{"compound": "Zr3Ti14Fe3Mo3Pd2", "space_group": "Pm", "system": "(111) surface", "method": "ML-r2SCAN meta-GGA", "work function [eV]": 3.66}